Calculated results with some random noise added

formula & space group & case & theory & remark & result \\
\hline
diamond-cubic Ge & Fd-3m & Ga on Ge's site next to a vacancy of Ge & approximate HSE & - & pairing energy for Ga$_{\mathrm{Ge}}^{-1}$ + V$_{\mathrm{Ge}}^{0}$ + h⁺ ⇌ (Ga$_{\mathrm{Ge}}$–V$_{\mathrm{Ge}}$)$^{0}$ (energy cost of separating the pair) 0.34 eV \\
cubic aluminum arsenide & - & V$_{\mathrm{Al}}$-H$_{\mathrm{i}}$ associate & approximate HSE & v_Al–H_i can rearrange into a lower defect & (0/-1) defect level below the bottom of the conduction band 1.49 eV \\
wurtzite gallium(III) nitride & P6$_3$mc & In$_{\mathrm{Ga}}$-Si$_{\mathrm{Ga}}$ associate & approximate HSE & - & pairing energy for neutral defects (energy cost of separating the pair) -0.35 eV \\
hafnon (hafnium orthosilicate) & - & Ti$_{\mathrm{Hf}}$-V$_{\mathrm{Hf}}$ associate & approximate HSE & - & pairing energy for neutral defects (energy cost of separating the pair) 1 eV \\
LiTaO3 & R3c & N migration by the vacancy mechanism, rhombohedral, on O's site, paired with a vacancy of O, charge +1 & approximate r²SCAN & - & 2D migration barrier in the (0 0 1) plane 1.38 eV \\
α-quartz silicon dioxide & - & diffusion of interstitial nitrogen, 3- charge state & approximate r²SCAN & r2SCAN's barrier changed by +0.39 eV from the smaller supercell to the larger, so it may not be converged in the cell's size; In r2SCAN another form that isn't compact lies up to 0.2 eV below the one that the barrier counts from; The lowest form's or the saddle's largest moves, in the smaller cell and then in HSE06, add up to over 0.8 Å, so HSE06's value is less sure & migration barrier for 3D percolation 1.81 eV \\
m-zirconium dioxide & - & Ca$_{\mathrm{Zr}}$-La$_{\mathrm{Zr}}$ associate & approximate HSE & the host may rearrange around Ca_Zr–La_Zr(+2); the host may rearrange around Ca_Zr–La_Zr(0) & (+2/0) defect level below the bottom of the conduction band 4.17 eV \\
rutile germania & - & diffusion of interstitial iron, 3+ charge state, unpaired electrons: 1 & approximate HSE & By the program's test, r2SCAN's top is a crossing of two electronic states, and not a smooth saddle; If the spin changes on the way, to 3 unpaired electrons, the barrier in r2SCAN in the smaller cell could be as low as 1.03 eV; If the spin changes on the way, to 5 unpaired electrons, the barrier in r2SCAN could be as low as 0.42 eV; In HSE06 the form with 5 unpaired electrons is 0.19 eV lower, and its own barrier is 0.32 eV & migration barrier along [0 0 1] 1.65 eV \\
bixbyite indium(III) oxide & Ia$\bar{3}$ & Hf$_{\mathrm{In}}$-H$_{\mathrm{i}}$ associate & approximate HSE & - & pairing energy for Fermi energy at the conduction band edge (energy cost of separating the pair) -0.37 eV \\
h-BN & P63/mmc & Al on B's site next to C on B's site & approximate HSE & - & pairing energy for Al$_{\mathrm{B}}^{0}$ + C$_{\mathrm{B}}^{0}$ ⇌ (Al$_{\mathrm{B}}$–C$_{\mathrm{B}}$)$^{0}$ (energy cost of separating the pair) 0.15 eV \\
4H-silicon carbide & - & vacancy-mediated aluminum diffusion on the silicon sublattice, 1- charge state, unpaired electrons: 2 & approximate HSE & - & 2D migration barrier in the (0 0 1) plane 5.95 eV \\
zinc-blende GaAs & F-43m & N on As's site next to Sn on Ga's site & approximate HSE & - & pairing energy for neutral defects (energy cost of separating the pair) -0.4 eV \\
alpha-Al2O3 & R-3c & Fe on Al's site & approximate HSE & - & (0/-1) defect level above the top of the valence band 4.43 eV \\
diamond cubic Si & Fd-3m & Au on Si's site next to N on Si's site & approximate HSE & - & (0/-1) defect level below the bottom of the conduction band 1.05 eV \\
magnesia & Fm$\bar{3}$m & B$_{\mathrm{Mg}}$-H$_{\mathrm{i}}$ associate & approximate HSE & at or just beyond a band edge in HSE06 & (0/-2) defect level below the bottom of the conduction band -0.5 eV \\
HZO & Pc & F$_{\mathrm{O}}$-H$_{\mathrm{i}}$ associate, ordered alloy phase & approximate HSE & - & pairing energy for F$_{\mathrm{O}}^{+1}$ + H$_{\mathrm{i}}^{+1}$ ⇌ (F$_{\mathrm{O}}$–H$_{\mathrm{i}}$)$^{+2}$ (energy cost of separating the pair) -0.29 eV \\
wurtzite ZnO & P63mc & Al on Zn's site next to a vacancy of Zn & approximate HSE & - & pairing energy for Al$_{\mathrm{Zn}}^{+1}$ + V$_{\mathrm{Zn}}^{-2}$ ⇌ (Al$_{\mathrm{Zn}}$–V$_{\mathrm{Zn}}$)$^{-1}$ (energy cost of separating the pair) 1.37 eV \\
orthorhombic disilicon dinitride oxide & - & diffusion of interstitial cobalt, 1+ charge state, unpaired electrons: 2 & approximate r²SCAN & - & migration barrier along [0 0 1] 0.75 eV \\
rutile stannic oxide & - & Al$_{\mathrm{Sn}}$-Al$_{\mathrm{Sn}}$ associate & approximate HSE & - & pairing energy for Al$_{\mathrm{Sn}}^{0}$ + Al$_{\mathrm{Sn}}^{0}$ ⇌ (Al$_{\mathrm{Sn}}$–Al$_{\mathrm{Sn}}$)$^{0}$ (energy cost of separating the pair) -0.1 eV \\
WS2 & P63/mmc & Li migration by the interstitial mechanism, bulk 2H, charge +1 & approximate r²SCAN & - & 2D migration barrier in the (0 0 1) plane 0.5 eV \\
beta-Si3N4 & P63/m & Ti on Si's site & approximate HSE & - & (0/-1) defect level above the top of the valence band 3.39 eV \\
rhombohedral perovskite LAO & - & N$_{\mathrm{O}}$-Si$_{\mathrm{Al}}$ associate & approximate HSE & - & (+1/0) defect level above the top of the valence band 2.26 eV \\
α-stannous oxide & - & In$_{\mathrm{Sn}}$-Y$_{\mathrm{Sn}}$ associate & approximate HSE & - & pairing energy for Fermi energy at the conduction band edge (energy cost of separating the pair) 0.49 eV \\
CuAu-I ordered InGaAs2 & P-4m2 & In vacancy, an ordered alloy & approximate HSE & v_In can rearrange into a lower defect; at or just beyond a band edge in HSE06 & (-2/-3) defect level above the top of the valence band 0.46 eV \\